# ML estimates for materials that may not exist (not calculations)

Ir2CrGe in P63/mmc
functional: ML-DFT-r2SCAN
cohesion energy: 5.60 eV atom⁻¹

junction between In0.8125Al0.125Ga0.0625As and In0.25Al0.75As0.25Sb0.75, (001) orientation, at the in-plane lattice constant of ZnTe
functional: ML-HSE06 + SOC
predicted Eg(In0.8125Al0.125Ga0.0625As): 0.494 eV